Task: estimate the ML-r²SCAN+rVV10 result for monoclinic Ag5S2SiTe3 (C2/m, #12).
Answer: permittivity at 633 nm (ε2) 4.3

Task: estimate the ML-r²SCAN result for Co4Te4IrRhSe4 (P-1).
Answer: permittivity at 633 nm (ε2) 19.0

Q: What does ML-r²SCAN give for tetragonal CuPd3Sn4Sr2 (P-4m2, #115)?
A: The permittivity at 633 nm (ε2) is 10.2.

Task: estimate the ML-r²SCAN result for monoclinic Ir2Pd (C2/m, #12).
Answer: permittivity at 633 nm (ε2) 34.1

Q: What does ML-r²SCAN give for trigonal Mn2Si (P-3c1, #165)?
A: The permittivity at 633 nm (ε2) is 20.9.

Q: What does ML-r²SCAN give for Ag4Au3Ga (Immm)?
A: The permittivity at 633 nm (ε2) is 6.9.

Task: estimate the ML-r²SCAN result for tetragonal Al3Au5Cu6In2Mg3 (I4mm, #107).
Answer: permittivity at 633 nm (ε2) 12.4

Task: estimate the ML-r²SCAN result for tetragonal GaNd2Ni4P3 (P-4m2, #115).
Answer: permittivity at 633 nm (ε2) 13.8

Task: estimate the ML-r²SCAN result for tetragonal La3O2Sb4V4 (I4/mmm, #139).
Answer: permittivity at 633 nm (ε2) 11.5

Q: What does ML-r²SCAN give for tetragonal Au14Fe2Ir7Pd16Sb (I4/mmm, #139)?
A: The permittivity at 633 nm (ε2) is 22.2.

Task: estimate the ML-r²SCAN result for W6IrAu (Pm-3).
Answer: permittivity at 633 nm (ε2) 33.9

Task: estimate the ML-r²SCAN result for Hf3Zr3VBi2 (P-62m).
Answer: permittivity at 633 nm (ε2) 21.6

Q: What does ML-r²SCAN give for hexagonal Au6CaY6 (P6/mmm, #191)?
A: The permittivity at 633 nm (ε2) is 11.0.

Task: estimate the ML-r²SCAN result for tetragonal CaCoScSn (P4/mmm, #123).
Answer: permittivity at 633 nm (ε2) 16.7

Q: What does ML-r²SCAN give for rhombohedral Ge2Mg2SrZn2 (R-3m, #166)?
A: The permittivity at 633 nm (ε2) is 23.3.

Task: estimate the ML-r²SCAN result for monoclinic Pt2TaZr (P21/m, #11).
Answer: permittivity at 633 nm (ε2) 22.7

Task: estimate the ML-r²SCAN+rVV10 result for orthorhombic SbTe6Y (Amm2, #38).
Answer: permittivity at 633 nm (ε2) 9.4

Q: What does ML-r²SCAN give for Hf5MnIn4 (P4/mmm)?
A: The permittivity at 633 nm (ε2) is 17.8.

Q: What does ML-r²SCAN give for orthorhombic Au5Sn6Te (Immm, #71)?
A: The permittivity at 633 nm (ε2) is 24.4.

Q: What does ML-r²SCAN give for rhombohedral Ag2Al7La3 (R-3m, #166)?
A: The permittivity at 633 nm (ε2) is 30.9.

Task: estimate the ML-r²SCAN result for hexagonal AlHoNi (P-62m, #189).
Answer: permittivity at 633 nm (ε2) 19.2

Task: estimate the ML-r²SCAN result for monoclinic HfNpSe3 (C2/m, #12).
Answer: permittivity at 633 nm (ε2) 4.4

Task: estimate the ML-r²SCAN result for hexagonal PrSr3 (P-6m2, #187).
Answer: permittivity at 633 nm (ε2) 11.3

Task: estimate the ML-r²SCAN result for tetragonal Al3AuCa2 (I4/mmm, #139).
Answer: permittivity at 633 nm (ε2) 23.1

Task: estimate the ML-r²SCAN result for La2Zn4SnSi3 (P-4m2).
Answer: permittivity at 633 nm (ε2) 27.2

Q: What does ML-r²SCAN give for monoclinic Ga5LaSc4 (P21/m, #11)?
A: The permittivity at 633 nm (ε2) is 24.8.

Q: What does ML-r²SCAN give for cubic La6Mg3Na2Pd13Si4 (Fm-3m, #225)?
A: The permittivity at 633 nm (ε2) is 13.2.

Task: estimate the ML-r²SCAN+rVV10 result for monoclinic Bi2La4N2Nb (C2/m, #12).
Answer: permittivity at 633 nm (ε2) 12.5

Task: estimate the ML-r²SCAN result for Ca5GaPd2Rh4 (R-3m).
Answer: permittivity at 633 nm (ε2) 16.6

Q: What does ML-r²SCAN give for tetragonal InRh18Sn2Zr15 (P-42m, #111)?
A: The permittivity at 633 nm (ε2) is 15.2.

Q: What does ML-r²SCAN give for Sr2MgN4Ge3 (P-4)?
A: The permittivity at 633 nm (ε2) is 2.9.

Q: What does ML-r²SCAN give for tetragonal La2Zn (I4/mmm, #139)?
A: The permittivity at 633 nm (ε2) is 23.0.